Output of a DFT surrogate for possibly hypothetical materials (not simulated directly):

compound  functional  remark  n-type barrier height [eV]
monolayer PdS₂/RuAl(110) interface  ML-r2SCAN+rVV10 with HSE06 band edges  this method failed a lab check  0.83
monolayer BiOCl/Y(0001) interface  ML-r2SCAN+rVV10 with HSE06 band edges  this method failed a lab check  0.33
monolayer ZrS₃/Nb₂CS₂ interface  ML-r2SCAN+rVV10 with HSE06 band edges  this method failed a lab check  1.04
monolayer GaTe/Ru(11-20) interface  ML-r2SCAN+rVV10 with HSE06 band edges  this method failed a lab check  0.88
monolayer HfS₂/NiSi₂(111) interface  ML-r2SCAN+rVV10 with HSE06 band edges  this method failed a lab check  0.35
monolayer Bi2Te3 on Mo(100)  ML-r2SCAN+rVV10 with HSE06 band edges  this method failed a lab check  -0.63
monolayer WSe₂/Rh(100) interface  ML-r2SCAN+rVV10 with HSE06 band edges  this method failed a lab check  0.96
monolayer ZrS₃/Re(10-10) interface  ML-r2SCAN+rVV10 with HSE06 band edges  this method failed a lab check  0.12
monolayer MoSSe (Se side down) on Td-MoTe2  ML-r2SCAN+rVV10 with HSE06 band edges  this method failed a lab check  1.07
monolayer PdS₂/Nb₂CS₂ interface  ML-r2SCAN+rVV10 with HSE06 band edges  this method failed a lab check  1.51
monolayer SnSe2 on HfSiS  ML-r2SCAN+rVV10 with HSE06 band edges  this method failed a lab check  0.20
monolayer WS₂/Ag(111) interface  ML-r2SCAN+rVV10 with HSE06 band edges  this method failed a lab check  0.42